{"formula": "amorphous Ba65Hf27Si8 oxynitride with 50% N", "xc": "ML-r²SCAN+rVV10", "remark": "a learned potential made the glass", "average cation coordination number": 5.38}
{"formula": "InRu2Sc8", "sg": "Imm2", "xc": "ML-r2SCAN", "density of states at the Fermi level with spin-orbit coupling [per eV per atom]": 0.70}
{"formula": "Al2BaMgZn", "sg": "Imm2", "xc": "ML-r2SCAN", "transverse contraction ratio": 0.208}
{"formula": "Mg19SbCN9S2", "sg": "P63/mmc", "xc": "ML-r2SCAN", "net magnetic moment μ [μB per atom]": 0.000}
{"formula": "Bi5HfLa3", "sg": "P63/mcm", "xc": "ML-r²SCAN+rVV10", "longitudinal speed of sound [km s⁻¹]": 3.26}
{"formula": "C9H9ClLa2O2", "sg": "P-1", "xc": "ML-r²SCAN+rVV10 shifted to the HSE06 gap", "ideal PCE at 0.5 μm absorber thickness (direct transitions only) [%]": 0.1}
{"formula": "La0.48Y0.34Al0.18O0.766N0.49 glass", "xc": "ML-r²SCAN with HSE06's shift", "remark": "a learned potential made the glass; this method failed a lab check", "n (λ = 633 nm)": 2.278}
{"formula": "Al2P2Rb2S9", "sg": "Pmn21", "xc": "ML-r²SCAN+rVV10", "m*_DOS (electrons) [m_e]": 2.8}
{"formula": "Ag2BaSi2", "sg": "I4/mmm", "xc": "ML-r2SCAN", "remark": "probably metallic, and in good metals electrons carry most of the heat", "κ_min [W/(m K)]": 0.676}
{"formula": "Al2MgMo", "sg": "P4/mmm", "xc": "ML-r2SCAN", "intensity reflection coefficient at 650 nm [%]": 45.9}
{"formula": "Hf2Ru3Sc", "sg": "P4/mmm", "xc": "ML-r2SCAN", "density of states at the Fermi level with spin-orbit coupling [per eV per atom]": 0.283}
{"formula": "F6LaPd", "sg": "P-1", "case": "at 300 K", "xc": "ML-r2SCAN", "off-diagonal contribution to lattice thermal conductivity in percent": 15.7}
{"formula": "Au4Ca5Hf", "sg": "P4/mmm", "xc": "ML-r2SCAN", "elastic anisotropy index Aᵁ": 0.105}
{"formula": "Bi2GaSnTe6", "sg": "P3m1", "xc": "ML-r²SCAN+rVV10", "perceptual lightness L*": 78.0}
{"formula": "Cl6Rb2TlY", "sg": "P21/c", "xc": "ML-r²SCAN+rVV10 shifted to the HSE06 gap", "coefficient of direct absorption for 589 nm light [per μm]": 0.0}
{"formula": "CsTaO2F2", "sg": "Amm2", "xc": "ML-r2SCAN", "elastic modulus (E) [GPa]": 85}
{"formula": "Ga9La3O24Sc4", "sg": "Pc", "case": "at 300 K", "xc": "ML-r²SCAN+U", "κph ∥ c [W/(m K)]": 2.33}
{"formula": "BCa9Co7N24Sr", "sg": "P21/c", "xc": "ML-HSE06", "optical polarizability [Å³ per formula unit]": 50.4}
{"formula": "Li16Nb2OP8", "sg": "R-3", "case": "at 300 K", "xc": "ML-r2SCAN", "κph with boundary scattering for 100 nm grains [W/(m K)]": 2.10}
{"formula": "Al5Ni2", "sg": "C2/c", "xc": "ML-r2SCAN", "figure of merit ρ0λ [×10⁻¹⁶ Ω m²]": 17.3}
{"formula": "Ag3Te4V", "sg": "P-43m", "xc": "ML-r²SCAN+rVV10", "lattice vibrational free energy at 1000 K [meV/atom]": -508}
{"formula": "K2Rb4ScAlH12", "sg": "P-1", "xc": "ML-r2SCAN", "m*_DOS (electrons) [m_e]": 1.47}
{"formula": "Al12B4FeMn3O36Si4", "sg": "Pm", "xc": "ML-r²SCAN+U", "elastic anisotropy index Aᵁ": 0.41}
{"formula": "P10Pd4Si", "sg": "R3m", "xc": "ML-r2SCAN", "luminous transmittance of a 10 nm thick film [%]": 26.7}